Surrogate-model predictions

surrogate r²SCAN+rVV10 predicts that P-3m1 CaCd2As2(0001) on Fd-3m Si(110) has a work of separation of 1.22 J/m².

surrogate r²SCAN+rVV10 gives cubic hafnium dodecaboride (100)/orthorhombic Ir₂Si (001) a work of separation of 4.01 J/m².